Machine-learning estimates, not calculations

Crystal  Symmetry  System  Theory  Result
La2O3  -  interstitial Pd in the +2 charge state, hexagonal  ML-predicted r2SCAN  kinetic barrier to long-range diffusion 1.51 eV
HfO2  -  Ru interstitial with charge +3, polar orthorhombic  surrogate HSE06  migration enthalpy 3.09 eV
NiSi  Pnma  Ag migration by the vacancy mechanism, orthorhombic, on Si's site, paired with a vacancy of Si  ML-predicted r2SCAN  hopping barrier for long-range diffusion 1.88 eV
Ge  Fd-3m  interstitial W with charge +2, diamond-cubic  ML-r2SCAN  migration barrier 1.08 eV
ZnS  F-43m  As on S moving with a neighbouring V_S with charge -1, zinc-blende  surrogate HSE06  migration barrier 2.69 eV
4H-SiC  -  W(Si) diffusing via V(Si) with charge -1  ML-predicted r2SCAN  kinetic barrier to long-range diffusion 3.93 eV
WS2  -  Te interstitial with charge 0, bulk 2H  estimated r2SCAN  migration enthalpy 0.9 eV
In2O3  -  interstitial Ge in charge state +2, bixbyite  surrogate HSE06  migration barrier 1.38 eV
rhombohedral LiTaO3  -  S_O + V_O complex in charge state 0  estimated r2SCAN  hopping barrier for long-range diffusion 3.54 eV
fcc Rh  -  Ge_Rh + V_Rh complex  ML-predicted r2SCAN  long-range migration barrier 1.64 eV
Al2O3  C2/m  migration of interstitial Ta, θ-phase, charge 0  ML-estimated r2SCAN  migration barrier 0.69 eV
ZnTe  -  Si interstitial [+2], zinc-blende  ML-r2SCAN  hopping barrier for long-range diffusion 0.7 eV
diamond  -  As on the C site paired with a C vacancy, q = +1  ML-predicted r2SCAN  kinetic barrier to long-range diffusion 8.75 eV
cuprite Cu2O  -  N interstitial in charge state -3  ML-HSE06  migration barrier 1.12 eV
GeO2  -  substitutional Cd on the Ge sublattice diffusing with a Ge vacancy with charge -6, rutile  surrogate r2SCAN  long-range migration barrier 2.41 eV
GaP  F-43m  C migration by the vacancy mechanism, zinc-blende, on P's site, paired with a vacancy of P, charge -2  ML-r2SCAN  migration barrier 2.68 eV